Approximate values from a learned model for known or invented materials

Within ML-r2SCAN+rVV10, Pm-3m Fe4N(100) on Pmn21 Ag3PS4(110) (remark: this method failed a lab check) is found to have a work of interfacial separation of 2.29 J m⁻².
Within ML-r2SCAN+rVV10, Fm-3m Ag(100) on P-31m InSiTe3(0001) (remark: this method failed a lab check) is found to have a work of interfacial separation of 0.87 J m⁻².
Within ML-r2SCAN+rVV10, Pbcn W2C(101) on R-3m PtCoO2(01-12), fit 2 (remark: this method failed a lab check) is found to have a work of interfacial separation of 3.36 J m⁻².
Within ML-r2SCAN+rVV10, La₂Zr₂O₇(110) with a SrAs(101̄0) overlayer (remark: this method failed a lab check) is found to have a work of interfacial separation of 0.94 J m⁻².
K₂S₃(010) with a Li₃TaO₄(001) overlayer was studied in ML-r2SCAN+rVV10 (remark: this method failed a lab check), where its work of interfacial separation equals 0.62 J m⁻².
Within ML-r2SCAN+rVV10, Fm-3m Ag(110) on Fm-3m Ag(111), fit 2 (remark: this method failed a lab check) is found to have a work of interfacial separation of 2.13 J m⁻².
Pm-3m KMgF3(100) on R-3m KNdTe2(10-14) was studied in ML-r2SCAN+rVV10 (remark: this method failed a lab check), where its work of interfacial separation equals 0.58 J m⁻².
BiTaO₄(010) with an Ir(100) overlayer was studied in ML-r2SCAN+rVV10 (remark: this method failed a lab check), where its work of interfacial separation equals 1.03 J m⁻².